1. MnGe3I8 (R-3m): ML-r2SCAN+U+rVV10 m$_{h}$ 1.37 m0
2. CuAl$_{2}$SbO$_{6}$ (R3): ML-r2SCAN+rVV10 m$_{h}$ 8.8 m0
3. Cs$_{2}$InF$_{5}$ (P4/mmm): ML-r²SCAN m$_{h}$ 4.4 m0
4. In$_{6}$HfBr$_{11}$ (C2/m): ML-r2SCAN+rVV10 m$_{h}$ 2.01 m0
5. Sr$_{2}$Mg$_{5}$F$_{12}$ (P3m1): ML-r²SCAN m$_{h}$ 5.5 m0
6. La$_{2}$BFeO$_{6}$ (Fddd): ML-r2SCAN+U m$_{h}$ 2.65 m0
7. CsCuAl$_{2}$Se$_{4}$ (Ima2): ML-r²SCAN m$_{h}$ 2.30 m0
8. Pr$_{2}$ScNbO$_{7}$ (Imma): ML-r²SCAN m$_{h}$ 1.63 m0
9. BaLa$_{2}$BeO$_{5}$ (I4/mcm): ML-r²SCAN m$_{h}$ 1.73 m0
10. Sr$_{2}$CaPbSe$_{4}$ (P2/m): ML-r2SCAN+rVV10 m$_{h}$ 0.67 m0
11. Cd2ScSbO6 (R3): ML-r²SCAN m$_{h}$ 3.9 m0
12. GaSb$_{7}$(PO$_{4}$)$_{8}$ (Cm): ML-r²SCAN m$_{h}$ 3.7 m0